{"compound": "AgYBaS3", "space_group": "Cmcm, No. 63", "method": "ML-r2SCAN", "CB1–CB2 separation [eV]": 0.25}
{"compound": "K2MgPuO6", "space_group": "Fm-3m", "method": "ML-r2SCAN", "CB1–CB2 separation [eV]": 0.47}